Surrogate-model predictions

compound & space group & case & method & remark & result \\
\hline
Si & - & Ga_Si-Se_Si associate & ML-predicted HSE06 & - & E_b for n-type limit, E_F = E_c (energy released on pairing) 0.75 eV \\
beta-Ga2O3 & - & Na_i-Ni_i associate & estimated HSE06 & - & E_b for Na_i^• + Ni_i^• ⇌ (Na_i–Ni_i)^•• (energy released on pairing) -0.32 eV \\
cubic BAs & - & Sb_B-Va_B associate & surrogate HSE06 & shallow levels aren't counted & (+1/0) CTL below the CBM 1.26 eV \\
hexagonal La2O3 & - & Ga_La-P_La associate & ML-predicted HSE06 & shallow levels aren't counted & (-4/-5) CTL above the VBM 5.12 eV \\
InGaZnO4 & P2/m & N_O-Sc_Zn associate, ordered arrangement of the alloy atoms & surrogate HSE06 & - & E_b for N_O′ + Sc_Zn^• ⇌ (N_O–Sc_Zn)^× (energy released on pairing) 0.55 eV \\
α-quartz SiO2 & P3221 & Mg on Si's site next to Sc on Si's site & ML-estimated HSE06 & - & E_b for Mg_Si′ + Sc_Si′ ⇌ (Mg_Si–Sc_Si)′′ (energy released on pairing) -0.18 eV \\
SiC & P63mc & N migration by the vacancy mechanism, 4H, on Si's site, paired with a vacancy of Si, charge 0 & ML-predicted r2SCAN & - & migration barrier 6.55 eV \\
α-Al2O3 & - & Y_Al-Zr_Al associate & ML-predicted HSE06 & - & E_b for Y_Al^× + Zr_Al′ + e⁻ ⇌ (Y_Al–Zr_Al)′′ (energy released on pairing) 0.97 eV \\
polar orthorhombic HfO2 & - & B_i migration, 3- charge state & ML-predicted HSE06 & - & migration barrier 1.48 eV \\
rhombohedral LaAlO3 & R-3c & P on La's site next to interstitial F & estimated HSE06 & - & E_b for P_La′′ + F_i′ ⇌ (P_La–F_i)′′′ (energy released on pairing) 0.45 eV \\
ZnTe & - & Ge_Zn-Na_i associate & ML-estimated HSE06 & - & E_b for E_F = E_v + E_g/2 (energy released on pairing) 0.24 eV \\
C-type Y2O3 & - & Nb_Y-Si_Y associate & estimated HSE06 & - & E_b for neutral pair from neutral constituents (energy released on pairing) 0.72 eV \\
monoclinic ZrO2 & P21/c & Ti on Zr's site next to interstitial K & ML-HSE06 & - & E_b for Ti_Zr′ + K_i^• ⇌ (Ti_Zr–K_i)^× (energy released on pairing) 0.71 eV \\
rutile GeO2 & - & F_O-Y_Ge associate & ML-HSE06 & shallow levels aren't counted & (+1/0) CTL below the CBM 3.41 eV \\
zinc-blende GaAs & F-43m & Se on As's site next to a vacancy of As & ML-estimated HSE06 & - & E_b for Se_As^• + Va_As^• ⇌ (Se_As–Va_As)^•• (energy released on pairing) -0.04 eV \\
GaN & - & Cl_N-Li_i associate & ML-HSE06 & shallow levels aren't counted & (+3/+1) CTL above the VBM 2.51 eV \\
HfZrO4 & Pc & Fe_i-Hf_i associate, ordered arrangement of the alloy atoms & ML-HSE06 & - & E_b for neutral pair from neutral constituents (energy released on pairing) 0.73 eV \\
sinoite (Si2N2O) & - & W_Si-Mn_i associate & ML-estimated HSE06 & shallow levels aren't counted & (+2/+1) CTL above the VBM 1.95 eV \\
ZnO & - & Pt_i migration, 2+ charge state & ML-estimated HSE06 & - & migration barrier 1.43 eV \\
bixbyite In2O3 & - & Ge_In-Cr_i associate & ML-predicted HSE06 & - & E_b for n-type limit, E_F = E_c (energy released on pairing) 0.43 eV \\
zircon-type HfSiO4 & - & Be_Si-In_Hf associate & ML-estimated HSE06 & - & E_b for Be_Si^• + In_Hf^× ⇌ (Be_Si–In_Hf)^• (energy released on pairing) 0.85 eV \\
InP & - & defect pair of a H interstitial defect and a vanadium interstitial defect & ML-predicted HSE06 & shallow levels aren't counted & (+2/+1) CTL above the VBM 0.85 eV \\
beta-Si3N4 & - & H_i-Li_i associate & ML-HSE06 & - & E_b for p-type limit, E_F = E_v (energy released on pairing) -0.59 eV \\
C & Fd-3m & Be on C's site next to Ti on C's site & ML-predicted HSE06 & - & E_b for E_F = E_v + E_g/2 (energy released on pairing) 2.04 eV \\
CdTe & F-43m & Mn migration by the interstitial mechanism, zinc-blende, charge 0 & ML-estimated r2SCAN & - & migration barrier 0.37 eV \\
molybdenite (MoS2) & P63/mmc & B_Mo-Hf_Mo associate & ML-HSE06 & - & E_b for B_Mo′ + Hf_Mo′′ ⇌ (B_Mo–Hf_Mo)′′′ (energy released on pairing) -0.2 eV \\
ZnSe & - & Va_Zn-Na_i associate & estimated HSE06 & - & E_b for neutral pair from neutral constituents (energy released on pairing) 2.66 eV \\